CuH22C17N6O7 (P21) / ML-DFT-r2SCAN / m* (hole polaron): 11 m0
rhombohedral Sr3Ga6TeAs2S8 (R-3m) / ML-r²SCAN+rVV10 and r²SCAN / m* (hole polaron): 1.6 m0
cubic manganese indium mercury sulfide (MnIn14Hg7S29) (Fd-3m) / ML-DFT-r2SCAN / m* (hole polaron): 2.1 m0
triclinic AgB2N2H4S (P-1) / ML-r²SCAN+rVV10 and r²SCAN / m* (hole polaron): 4 m0
rhombohedral BiAs3S6 (R-3m) / ML-r²SCAN+rVV10 and r²SCAN / m* (hole polaron): 1.1 m0
monoclinic indium zirconium selenide (In2ZrSe3) (C2/m) / ML-DFT-r2SCAN / m* (hole polaron): 0.29 m0
orthorhombic YPS4 (Cmcm) / ML-DFT-r2SCAN / m* (hole polaron): 1.9 m0
SrBeHf2O6 (Imm2) / ML-DFT-r2SCAN / m* (hole polaron): 4 m0
tetragonal rubidium cadmium hydride (Rb3CdH5) (I4/mcm) / ML-DFT-r2SCAN / m* (hole polaron): 2.5 m0
trigonal MgZrBeS2O2 (P-3m1) / ML-r²SCAN+rVV10 and r²SCAN / m* (hole polaron): 1.4 m0
BaAg2SiTe2S2 (P3) / ML-DFT-r2SCAN / m* (hole polaron): 0.7 m0
hexagonal Lu3CuGeSe7 (P6_3) / ML-r²SCAN+rVV10 and r²SCAN / m* (hole polaron): 0.8 m0
HgZnSSe (R3m) / ML-r²SCAN+rVV10 and r²SCAN / m* (hole polaron): 0.6 m0
Mg3MoN4 (Pmn21) / ML-DFT-r2SCAN / m* (hole polaron): 3.7 m0
orthorhombic zinc vanadium oxide (Zn3V2O8) (Cmce) / ML-DFT-r2SCAN / m* (hole polaron): 3.5 m0
AlS (Pnnm) / ML-DFT-r2SCAN / m* (hole polaron): 1.1 m0
tetragonal Ca2Ag2TeSF2 (P4mm) / ML-DFT-r2SCAN / m* (hole polaron): 2.0 m0
triclinic Ca5HfAlAsO11 (P-1) / ML-DFT-r2SCAN / m* (hole polaron): 8 m0
SrNb3Bi3I2O18 (Pnna) / ML-DFT-r2SCAN / m* (hole polaron): 10 m0
monoclinic strontium aluminum sulfide (Sr3Al2S6) (P2_1/m) / ML-r²SCAN+rVV10 and r²SCAN / m* (hole polaron): 2.6 m0
cubic tin vanadium selenide (Sn3VSe4) (P-43m) / ML-DFT-r2SCAN / m* (hole polaron): 1.5 m0
triclinic C8H16LiNO (P-1) / ML-DFT-r2SCAN / m* (hole polaron): 12 m0
monoclinic Zn2SWO6 (C2/m) / ML-DFT-r2SCAN / m* (hole polaron): 5 m0
trigonal strontium magnesium arsenide (SrMg5As4) (P-3m1) / ML-r²SCAN+rVV10 and r²SCAN / m* (hole polaron): 0.5 m0
trigonal Sc6MgSi2O14 (P3) / ML-DFT-r2SCAN / m* (hole polaron): 12 m0
tetragonal magnesium cadmium tin arsenide (MgCdSn2As4) (I-4) / ML-r²SCAN+rVV10 and r²SCAN / m* (hole polaron): 0.28 m0
tetragonal calcium hafnium titanium nitride (Ca2HfTiN4) (P4mm) / ML-DFT-r2SCAN / m* (hole polaron): 0.9 m0
cubic MgTl8Si5As2P8 (P-43m) / ML-r²SCAN+rVV10 and r²SCAN / m* (hole polaron): 0.5 m0
tetragonal BaScS2F (P4/mmm) / ML-r²SCAN+rVV10 and r²SCAN / m* (hole polaron): 0.9 m0
orthorhombic yttrium silver bismuth sulfide (YAg2BiS4) (Cmc2_1) / ML-r²SCAN+rVV10 and r²SCAN / m* (hole polaron): 0.8 m0
monoclinic NbSe2Cl2 (C2/m) / ML-r²SCAN+rVV10 and r²SCAN / m* (hole polaron): 3.0 m0
hexagonal scandium yttrium oxide (ScYO3) (P6_3/mmc) / ML-DFT-r2SCAN / m* (hole polaron): 2.8 m0